Estimated by a model fitted to DFT

4H-SiC, complex of substitutional Zn on the C site and substitutional Nb on the Si site (Zn_C–Nb_Si) / ML-estimated HSE / pairing energy for Fermi energy at the valence band edge (energy released on pairing): 0.49 eV
CaF2 (Fm-3m), B on Ca's site next to N on F's site / estimated HSE / pairing energy for Fermi energy at the conduction band edge (energy released on pairing): 0.39 eV
c-In₂O₃, complex of substitutional W on the In site and substitutional Sr on the In site (W_In–Sr_In) / ML-predicted HSE / pairing energy for Sr_In′ + W_In••• -> (Sr_In–W_In)•• (energy released on pairing): 1.32 eV
zinc-blende GaAs, W interstitial migration, q = 0 / estimated HSE / migration barrier: 1.3 eV
zinc-blende Si₀.₅Ge₀.₅, complex of Be in an interstitial position and substitutional Sb on the Si site (Beᵢ–Sb_Si), ordered alloy / ML-estimated HSE / pairing energy for Fermi energy at the valence band edge (energy released on pairing): -0.53 eV
monoclinic HfO₂, Mn interstitial migration, q = +4 / estimated HSE / migration barrier: 2.69 eV
diamond-cubic Si, vacancy-mediated Pt diffusion on the Si sublattice, q = 0 / estimated HSE / migration barrier: 1.45 eV
wurtzite GaN (P63mc), Cd on Ga's site next to Zn on Ga's site / estimated HSE / pairing energy for Cd_Ga′ + Zn_Ga′ -> (Cd_Ga–Zn_Ga)′′ (energy released on pairing): -0.49 eV
rutile GeO₂, Fe interstitial migration, q = +3 / ML-predicted HSE / migration barrier: 0.72 eV
InGaZnO₄ (P2/m), complex of substitutional Sn on the Zn site and substitutional Sc on the Zn site (Sn_Zn–Sc_Zn), ordered alloy / ML-HSE (remark: shallow levels aren't counted) / trap level Et − Ev (+2/+1): 2.8 eV
zinc-blende CdTe, Au interstitial migration, q = -1 / ML-r²SCAN / migration barrier: 0.75 eV
monoclinic ZrO₂, complex of an O-site vacancy and substitutional Mo on the Zr site (V_O–Mo_Zr) / ML-estimated HSE / pairing energy for Fermi energy at mid-gap (energy released on pairing): -0.25 eV
2H-AlN, complex of substitutional In on the Al site and substitutional Be on the Al site (In_Al–Be_Al) / ML-HSE / pairing energy for neutral defects (energy released on pairing): 0.09 eV
cubic Y₂O₃, complex of Ni in an interstitial position and substitutional Ca on the Y site (Niᵢ–Ca_Y) / ML-estimated HSE (remark: shallow levels aren't counted) / trap level Et − Ev (0/-1): 3.5 eV
monoclinic Ga₂O₃, complex of substitutional Ge on the Ga site and substitutional Ba on the Ga site (Ge_Ga–Ba_Ga) / ML-estimated HSE / pairing energy for Fermi energy at the conduction band edge (energy released on pairing): 0.53 eV
diamond (C), complex of a substitutional S atom and a substitutional Ni atom (S_C–Ni_C) / estimated HSE / pairing energy for Ni_C′ + S_C× -> (Ni_C–S_C)′ (energy released on pairing): 3.84 eV
alpha-quartz SiO₂, complex of substitutional S on the O site and substitutional Hf on the Si site (S_O–Hf_Si) / ML-HSE / pairing energy for neutral defects (energy released on pairing): 0.08 eV
HfSiO4 (I41/amd), Ag on Si's site next to Ni on Si's site / ML-estimated HSE / pairing energy for Ag_Si′′ + Ni_Si′ -> (Ag_Si–Ni_Si)′′′ (energy released on pairing): 0.1 eV
wurtzite BeO, complex of K in an interstitial position and substitutional N on the O site (Kᵢ–N_O) / estimated HSE / pairing energy for N_O× + Kᵢ• -> (N_O–Kᵢ)• (energy released on pairing): 0.24 eV
ordered Hf₀.₅Zr₀.₅O₂ (Pc), complex of an O-site vacancy and substitutional In on the Hf site (V_O–In_Hf), ordered alloy / ML-estimated HSE (remark: shallow levels aren't counted) / trap level Et − Ev (+1/-1): 3.74 eV
ZrSiO4 (I41/amd), Mn on Zr's site next to Nb on Si's site / ML-predicted HSE / pairing energy for Mn_Zr′ + Nb_Si• -> (Mn_Zr–Nb_Si)× (energy released on pairing): 0.75 eV
rhombohedral perovskite LaAlO₃, complex of an Al-site vacancy and substitutional Mo on the La site (V_Al–Mo_La) / ML-HSE / pairing energy for Mo_La• + V_Al′′′ -> (Mo_La–V_Al)′′ (energy released on pairing): 0.81 eV
β-Si₃N₄ (P6₃/m), complex of substitutional O on the N site and substitutional Lu on the Si site (O_N–Lu_Si) / ML-predicted HSE / pairing energy for Lu_Si′ + O_N• -> (Lu_Si–O_N)× (energy released on pairing): 1.82 eV
zinc-blende GaSb, Si interstitial migration, q = +2 / ML-estimated r²SCAN / migration barrier: 0.87 eV
2H-WSe₂, complex of a Se-site vacancy and substitutional C on the W site (V_Se–C_W) / ML-predicted HSE (remark: shallow levels aren't counted) / trap level Et − Ev (-1/-2): 1.24 eV
rutile SnO₂, Co interstitial migration, q = +1 / ML-estimated r²SCAN / migration barrier: 0.55 eV
B4 ZnO, complex of substitutional C on the Zn site and substitutional C on the O site (C_Zn–C_O) / ML-HSE / pairing energy for C_O′ + C_Zn• -> (C_O–C_Zn)× (energy released on pairing): 3.14 eV
h-BN (P6₃/mmc), complex of Cr in an interstitial position and substitutional Nb on the B site (Crᵢ–Nb_B) / estimated HSE (remark: shallow levels aren't counted) / trap depth Ec − Et (+2/+1): 3.73 eV
tetragonal SnO, W interstitial migration, q = +2 / surrogate HSE / migration barrier: 1.32 eV
diamond-cubic Ge, vacancy-mediated Sb diffusion on the Ge sublattice, q = +2 / estimated r²SCAN / migration barrier: 1.27 eV
hexagonal La2O3 (P-3m1), F on O's site next to Sr on La's site / estimated HSE / pairing energy for F_O• + Sr_La× -> (F_O–Sr_La)• (energy released on pairing): 0.23 eV
rock-salt MgO, complex of substitutional Ti on the Mg site and substitutional Fe on the Mg site (Ti_Mg–Fe_Mg) / surrogate HSE / pairing energy for Fermi energy at mid-gap (energy released on pairing): 0.05 eV